Estimates, from a fitted model

# ML-estimated elastic stiffness constant C44 [GPa]
AlS, 10.4
Hf0.7Y0.3O1.909, 90
Mn3Al2Ge3O12 (Ia-3d), 88
Li6SO6, 40.7
Mn3Se7O16, 19.5
HfC0.893N0.047, 185
SrH2O2, 12.0
Ru2Ca3Br12, 7.1
SrAg2Sb4O12, 62
Ga0.79Sc0.21N, 82
TlO3, 24.9
V3Ir3Au, 121
Te5Ga3, 17.5
K2La2Yb2Si2O11, 59
LiGaSi3Se8, 17.3
Ga3Nd2Sb5, 31.2
SrPr2PtS5, 35.9
Nb2.91Ti0.09Ge2, 102
CoTe, 44.4
ZrCl12, 3.95
Yb3Na6AsS9, 20.9
MoNbIr, 92
Mn0.73Pt0.27, 83
PCl3H2, 3.63